| Compound | Functional | Specific mass [g cm⁻³] |
|---|---|---|
| amorphous Si86Mg14 oxide | an ML model of a learned potential | 2.26 |